# Predictions of a model fitted to DFT for materials that may not exist (not simulated directly)

1. Bi (0001) bonded to YF3 (111) (β-YF3 structure): ML-r²SCAN+rVV10 (remark: this method failed a lab check) work of separation 0.26 J/m²
2. BaCu6As2 (P4/mmm): ML-DFT-r2SCAN shear modulus 26.8 GPa
3. 1L PdSe2 on a Ru (11-20) electrode: ML-r²SCAN+rVV10 with HSE06 band edges (remark: this method failed a lab check) electron barrier 1.23 eV
4. Al6Mo5Ir (Immm): ML-DFT-r2SCAN formation energy -0.29 eV per atom
5. NiPd3P2 (Ibam), (010) surface: ML-DFT-r2SCAN work function 4.94 eV
6. TaO2 (Pnma), neutral O vacancy, O-rich: ML-r²SCAN+U formation energy 5.80 eV
7. Hf3C (Amm2): ML-DFT-r2SCAN shear modulus 82 GPa
8. amorphous Ni49P42Hf9 oxide: ML-r²SCAN with HSE06's shift (remark: a learned potential made the glass; this method failed a lab check) predicted Tauc gap 5.24 eV
9. Sr2Mn3Zn6SnS13 (P4/mmm): ML-DFT-HSE06 predicted band gap 0.99 eV
10. tetragonal Ba4Sb2O (101)/cubic AlP (110) stack: ML-r²SCAN+rVV10 with HSE06 band edges valence offset (film less substrate) 1.63 eV
11. Ga4SbAs2P (Pmn21): ML-DFT-r2SCAN mean electron effective mass 0.099 electron masses
12. Ge0.3Ti0.7O2/1L MoSe2 interface: ML-r²SCAN with hybrid band edges (remark: a learned potential made the glass; this method failed a lab check) electron barrier 0.35 eV
13. two-layer FeCu2Cl6 slab: ML-r²SCAN+rVV10 (remark: this method failed a lab check) work of separation 0.231 J/m²
14. Li2Pt2Au3Ga (Pn-3m), (111) surface: ML-RPBE adsorption energy of OH by RPBE -0.10 eV
15. Ca2SnO4 (Pbam), La_Ca, optimal growth conditions for forming the defect: ML-r²SCAN with HSE06 band edges (remark: further charges may be stable) formation energy with Fermi level in mid gap -0.56 eV
16. cubic TiN (100)/cubic Gd2Sn2O7 (110): ML-r²SCAN+rVV10 with HSE06 band edges (remark: this method failed a lab check; 4f levels left out) electron barrier 0.94 eV
17. Ba3AsInSe4S2 (Cc): ML-DFT-r2SCAN bulk modulus 29.3 GPa
18. β-InGaO3/β-Ga2O3 on β-Al1.5Ga0.5O3(001): an ML model of a dielectric-dependent hybrid with spin–orbit coupling (remark: this method failed a lab check) electron barrier from the first layer into the second 0.77 eV
19. La7BiO12 (Pa-3), interstitial O: ML-r²SCAN with HSE06 band edges (remark: further charges may be stable) transition level above valence band (+1/0) 0.42 eV
20. BiMo2O2 (I4/mmm), (1 0 1) surface plane: ML-DFT-r2SCAN surface energy 1.01 J/m²
21. NaGa2CuS4 (Cmme): ML-r²SCAN+rVV10, without spin-orbit coupling, averaged at 300 K mean hole mass 1.37 mₑ
22. Li3Fe2Ni3F20 (P-1): ML-r²SCAN+U and HSE06 static dielectric constant 6.7
23. Ta (Im-3m), dilute Ni solute: ML-DFT-r2SCAN heat of solution from its element 0.19 eV
24. CsY3Nb5N9 (P63mc): ML-r²SCAN+rVV10 shear modulus 115 GPa